Estimates for ideal, clean interfaces

Calculations on a hexagonal MoP(10-10)/tetragonal SnO<sub>2</sub>(110) junction with ML-estimated r²SCAN+rVV10 (remark: this method failed a lab check: work of separation) yield a work of separation of 1.9 J/m^2.

Calculations on a NiAs-type RhTe(10-10)/rhombohedral RbErS<sub>2</sub>(10-14) junction with ML-estimated r²SCAN+rVV10 (remark: this method failed a lab check: work of separation) yield a work of separation of 0.4 J/m^2.

With ML-estimated r²SCAN+rVV10, we obtain for a face-centered cubic Au(111)/orthorhombic GeF<sub>2</sub>(101) junction (remark: this method failed a lab check: work of separation) a work of separation of 0.56 J/m^2.

Calculations on P63/mmc Re(10-10) on R-3m KNdS2(10-14) with ML-estimated r²SCAN+rVV10 (remark: this method failed a lab check: work of separation) yield a work of separation of 1.66 J/m^2.